Estimates for ideal, clean interfaces

Formula, Method, Remark, W_sep [J m-2]
Cmcm Fe3Al2Si4(010) on I4/mmm La2O2Te(103), ML-predicted r2SCAN+rVV10, this method failed a lab check: work of separation, 1.47
ThNi2(10-10) on a BaZnOS(010) substrate, ML-predicted r2SCAN+rVV10, this method failed a lab check: work of separation, 1.28
P6/mmm ThNi2(10-11) on C2/m CuAl(10-1), ML-predicted r2SCAN+rVV10, -, 3.14
MoP2(021) on a Ru2B3(10-12) substrate, ML-predicted r2SCAN+rVV10, -, 2.93
ScSb(100) on a MnAs(10-10) substrate, ML-predicted r2SCAN+rVV10, -, 0.95
LuRh2(110) on a Nb3Ge(110) substrate, ML-predicted r2SCAN+rVV10, -, 5.89
Cmcm CaTi2O4(010) on R-3m B6P(0001), ML-predicted r2SCAN+rVV10, this method failed a lab check: work of separation, 3.54
TiGa3(001) on a Sb(0001) substrate, ML-predicted r2SCAN+rVV10, -, 1.28